# A fitted model's guesses for real and hypothetical materials

orthorhombic FeC4N6 in Pnnm, orthorhombic, (001) surface, from the bulk band edges by ML-HSE06 => valence band maximum below the vacuum level 7.3 eV